Neural-network predictions for real and hypothetical materials (not simulated directly)

[ML-HSE06] O5SrTi2(001) surface in P-1, from the bulk band edges: ionization potential = 6.13 eV
[ML-HSE06] Cs3PaSr2Te6(100) surface in C2/m, from the bulk band edges: ionization potential = 4.02 eV
[ML-r2SCAN] KMnO4(210) surface in Pnma, from the bulk band edges: ionization potential = 8.15 eV
[ML-HSE06] S6Sc3Y(10-1) surface in P21/m, from the bulk band edges: ionization potential = 6.15 eV
[ML-HSE06] Ba2H8O8Pt(010) surface in P21/c, from the bulk band edges: ionization potential = 5.81 eV
[ML-r2SCAN] Na2ZnTiO4 in I-4, (110) surface, from the bulk band edges: ionization potential = 5.84 eV
[ML-r2SCAN+rVV10] K3Rb2Ga5Cl20 in Pmn21, (010) surface, from the bulk band edges: ionization potential = 7.80 eV
[ML-HSE06] FeO10TaTi3(101) surface in C2/m, from the bulk band edges: ionization potential = 8.17 eV
[ML-r2SCAN+U] NiO6Sr2Ti(210) surface in Fm-3m, from the bulk band edges: ionization potential = 5.84 eV
[ML-HSE06] N2SrTi(001) surface in I41/amd, from the bulk band edges: ionization potential = 3.09 eV
[ML-r2SCAN] BaMg2N2(10-12) surface in P-3m1, from the bulk band edges: ionization potential = 2.69 eV
[ML-HSE06] CoNb2O6(010) surface in P-1, from the bulk band edges: ionization potential = 7.59 eV
[ML-r2SCAN+rVV10] In3KSe4(100) surface in I422, from the bulk band edges: ionization potential = 5.57 eV
[ML-HSE06] LuO4Ta(001) surface in I41/a, from the bulk band edges: ionization potential = 8.82 eV
[ML-HSE06] ordered Na1.5Li1.5As(0001) surface in P-3m1, from the bulk band edges: ionization potential = 2.70 eV
[ML-r2SCAN] FeGd2O6(011) surface in P212121, from the bulk band edges: ionization potential = 5.95 eV
[ML-HSE06] H2O7P2Sr(010) surface in C2/c, from the bulk band edges: ionization potential = 9.00 eV
[ML-HSE06] Bi2Gd8O15(01-11) surface in P-3m1, from the bulk band edges: ionization potential = 5.32 eV
[ML-HSE06] CaNiPt3O8 in P23, (111) surface, from the bulk band edges: ionization potential = 6.67 eV
[ML-HSE06] CuSnF6 in P-1, (100) surface, from the bulk band edges: ionization potential = 10.29 eV
[ML-HSE06] Ba11Sr7Si8Ge in R3m, (01-18) surface, from the bulk band edges: ionization potential = 2.34 eV
[ML-HSE06] C20H12Cd3N14Se6(110) surface in P-1, from the bulk band edges: ionization potential = 6.61 eV
[ML-HSE06] Se4SnTe8Zn11(32-2) surface in P1, from the bulk band edges: ionization potential = 5.24 eV
[ML-r2SCAN+U] NiO8P2SrZn(001) surface in P-1, from the bulk band edges: ionization potential = 5.60 eV
[ML-r2SCAN+U] Ba2TeB6O12 in R-3, (10-11) surface, from the bulk band edges: ionization potential = 5.40 eV
[ML-r2SCAN] CN2OZn2(001) surface in P4/nmm, from the bulk band edges: ionization potential = 5.86 eV
[ML-HSE06] GeO5Sr3(101) surface in I4/mcm, from the bulk band edges: ionization potential = 5.65 eV
[ML-r2SCAN+rVV10] S31Zn32(310) surface in P-43m, from the bulk band edges: ionization potential = 5.98 eV
[ML-r2SCAN] O3PdSr2(110) surface in Immm, from the bulk band edges: ionization potential = 4.14 eV
[ML-HSE06] PtSe2(001) surface in Pbca, from the bulk band edges: ionization potential = 5.37 eV
[ML-r2SCAN+rVV10] AmCl6Fr2K(311) surface in Fm-3m, from the bulk band edges: ionization potential = 5.01 eV
[ML-r2SCAN+rVV10] GaI4Na(001) surface in P21/c, from the bulk band edges: ionization potential = 6.63 eV